Estimates, from a fitted model

For each compound: ML-estimated band gap [electron volts]; ML-estimated melting temperature T_m [K]; ML-estimated formation enthalpy [eV/atom]; ML-estimated atomic volume Ω [Å³]; ML-estimated total thermal conductivity [W/mK]
Dy₄AlSbS₉ is 2.19, 1500, -1.80, 22, 0.78
In₂SSn (I4̄2d) is 0.44, 720, -0.29, 30, 1.97
Lu₀.₃Ho₀.₇VO₄ is 3.68, 2000, -3.17, 13.2, 6.5
InSCl is 3.29, 950, -1.04, 25, 1.97
Ge₀.₁₅Ti₀.₈₅S₃ is 1.03, 1100, -1.07, 19.9, 2.06
Tl₀.₇₅In₀.₈Sn₀.₂₅Se₂ is 1.70, 900, -0.54, 29, 0.414
RbCuSiSe₃ is 2.10, 950, -0.83, 27, 0.70
Be₀.₂Sr₀.₈Te is 2.77, 1700, -1.61, 33, 1.78